Crystal & Functional & Remark & Predicted gap with tail states [eV] \\
\hline
amorphous Ge82Ta18 oxynitride with 29% N & ML-HSE06 & a learned potential made the glass & 3.37 \\